Surrogate-model predictions

Compound & Theory & Remark & Work of separation [J/m²] \\
\hline
tetragonal Sn(100) covered by orthorhombic CrB₄(100) & ML-r2SCAN+rVV10 & - & 2.96 \\
tetragonal Sr₄As₂O(001) covered by orthorhombic RuSb₂(101) & ML-r2SCAN+rVV10 & - & 1.32 \\
P6/mmm MgB2(0001) on Fm-3m LaS(100) & ML-r2SCAN+rVV10 & - & 2.7 \\
TiO₂(101) (P4₂/mnm) covered by monoclinic ZnV₂O₆(10-1) & ML-r2SCAN+rVV10 & - & 0.74 \\
cubic YH₂(111) covered by tetragonal CuAl₂(211) & ML-r2SCAN+rVV10 & - & 1.78 \\
Cu₃Au(111) on caesium chloride-structured RuSi(110) & ML-r2SCAN+rVV10 & this method has passed no lab check, and failed one on pairs that react & 3.03 \\
monoclinic NbAs₂(10-1) covered by hexagonal ZrNi₃(0001) & ML-r2SCAN+rVV10 & - & 2.63 \\
cubic NaF(100) covered by hexagonal AuSn(10-10) & ML-r2SCAN+rVV10 & this method failed a lab check: work of separation & 0.27 \\
tetragonal NdSF(001) covered by tetragonal Ta₂Ni(211) & ML-r2SCAN+rVV10 & this method failed a lab check: work of separation & 2.18 \\
trigonal Ge₂As₂Te₅(0001) covered by cubic Pb(100) & ML-r2SCAN+rVV10 & this method failed a lab check: work of separation & 0.51 \\
Ti(0001) on molybdenum disilicide-structured MoSi₂(110) & ML-r2SCAN+rVV10 & this method has passed no lab check, and failed one on pairs that react & 4.61 \\
Ca(001) on TaN-terminated TaN(11−21) (ε-TaN type) & ML-r2SCAN+rVV10 & this method has passed no lab check, and failed one on pairs that react & 1.95 \\